Approximate values: calculated results with some random noise added.

Here the Em along [0 1 0] for interstitial iron (Feᵢ) diffusion in YF₃ (Pnma, orthorhombic, q = +3, unpaired electrons: 5) is given by approximate HSE06 as about 2.07 eV.
The approximate HSE06 + SOC prediction for the valence band offset Ev(GaSb) − Ev(MgS₀.₄₃₇₅Te₀.₅₆₂₅) of GaSb/MgSTe (56.25% Te) (substrate: GaSb(110)) is about 1.81 eV.
The approximate HSE06 number for the trap level Et − Ev (-1/-2) of a scandium–tungsten defect pair (Sc_Hf–W_Hf) in HfZrO₄ (Pc, alloy in an ordered configuration) is 4.56 eV.
The short answer is that the approximate PBE0 trap level Et − Ev (-1/-2) for a vacancy–lithium defect pair (Va_Si–Liᵢ) in low quartz (SiO₂) (remark: the host may rearrange around v_Si–Li_i(-1)) is about 4.71 eV.
We report the approximate r²SCAN+rVV10 ideal work of separation (W_sep) for Fm-3m Ir(110) on Pmc21 InGaN2(100) [wurtzite (11-20)] (remark: this method failed a lab check: work of separation) as about 2.41 J/m².
Here the dopant segregation energy referenced to the bulk for C for Ge in the film (site 1, with 5 Ti and 1 Ge as neighbours) at a contact of amorphous Ti0.50(Si,Ge)0.50 on Si0.5Ge0.5, sample 13 is given by approximate r²SCAN (Ansatz, on VASP's structure) as about -0.7 eV.
Going by approximate HSE06 + SOC, the dopant segregation energy referenced to the bulk for the Ga-doped a-Ti₀.₃₃(Si,Ge)0.67/Si₀.₅Ge₀.₅ interface (sample 4, dopant on Si site 13 of the film, next to 4 Ti, 2 Ge and 1 Si) should be -0.78 eV.
Question: For a magnesium–hydrogen defect pair (Mg_Sc–Hᵢ) in cubic Sc₂O₃ (Ia3̄), what is the trap level Et − Ev (+1/0) in approximate PBE0? Answer: about 0.26 eV.
